Surrogate-model predictions

1. zinc-blende ZnS, hydrogen atom at an interstitial site beside magnesium on the zinc site: estimated HSE06 energy lowering upon pairing, Mg_Zn(0) + H_i(+1) → Mg_Zn–H_i(+1) 0.18 eV
2. zinc-blende ZnSe [F-43m], Ca_Zn-La_Zn complex: ML-HSE06 binding energy (positive if they attract) (Fermi level at the valence band's top) 0.01 eV